# Learned estimates of DFT results for possibly hypothetical materials

Calculations on the Si$_{3}$Ge–a-Y$_{0.8}$Zr$_{0.2}$O$_{1.6}$ interface with ML-r2SCAN with hybrid band edges (remark: a learned potential made the glass; this method failed a lab check) yield an electron tunneling barrier of 1.86 eV.
Calculations on MoBa$_{3}$O$_{6}$ (P2$_{1}$/c, #14) with ML-r2SCAN meta-GGA yield a static dielectric constant ε$_{0}$ of 34.2.
With ML-r2SCAN meta-GGA, we obtain for the (10$\bar{1}$3) surface of Ni$_{4}$YB (P6/mmm, #191) a work function of 3.95 eV.
Calculations on RbMgScSe3 (P4/mmm, tetragonal) with ML-r2SCAN+rVV10 yield a predicted VBM–CBM gap of 1.67 eV.
Calculations on a dilute Ti solute in Cr (Im-3m) with ML-r2SCAN meta-GGA yield a solution enthalpy referenced to the pure solute element of 0.39 eV.
Calculations on Cu$_{4}$Gd$_{4}$P$_{9}$O$_{33}$ (Cc, #9) with ML-HSE06 hybrid DFT yield a predicted VBM–CBM gap of 2.35 eV.
Calculations on the Zr$_{2}$Si(101)/B$_{6}$O(10$\bar{1}$1) interface with ML-r2SCAN+rVV10 with HSE06 band edges (remark: this method failed a lab check) yield an n-SBH of 0.97 eV.
With ML-r2SCAN+rVV10, we obtain for K(110) bonded to LiNbO$_{3}$(11$\bar{2}$0) (lithium niobate structure) (remark: this method failed a lab check) a separation work of 0.71 J m-2.